ML-r²SCAN+rVV10 predicts that tetragonal tin dioxide (101)/rhombohedral KHoS₂(0001) has an interfacial dipole shift of 3.31 eV.
ML-r²SCAN+rVV10 gives tetragonal praseodymium oxybromide (001)/tetragonal copper gallium sulfide (101) an interfacial dipole shift of -0.13 eV.
ML-r²SCAN+rVV10 gives tetragonal krypton difluoride (112)/tetragonal barium triselenide (001) an interfacial dipole shift of 1.20 eV.
ML-r²SCAN+rVV10 predicts that cubic lead selenide (100)/orthorhombic bismuth metasilicate (110), fit 2 has an interfacial dipole shift of 0.95 eV.